Output of a DFT surrogate for possibly hypothetical materials (not simulated directly):

| Crystal | Symmetry | Method | Result |
|---|---|---|---|
| hexagonal MoIr5Pt3 | P63/mmc | ML-r2SCAN | root-mean-square Fermi velocity 3.91 ×10⁵ m/s |
| monoclinic LaAcSr2O5 | P21/c | ML-r2SCAN | density 6.53 g/cm³ |